AcCu2F8Li (space group I422); ML-r2SCAN shifted to the HSE06 gap; lowest photon energy with direct absorption coefficient α_dir ≥ 1 μm⁻¹ 5.48 eV
Rb5Se5U (space group C2/m); ML-r2SCAN+rVV10 shifted to the HSE06 gap; lowest photon energy with direct absorption coefficient α_dir ≥ 1 μm⁻¹ 1.98 eV
Ac2SnBr2 (space group R32); ML-r2SCAN+rVV10 shifted to the HSE06 gap; lowest photon energy with direct absorption coefficient α_dir ≥ 1 μm⁻¹ 0.97 eV
AgF6GeNa (space group P-31c); ML-r2SCAN shifted to the HSE06 gap; lowest photon energy with direct absorption coefficient α_dir ≥ 1 μm⁻¹ 5.35 eV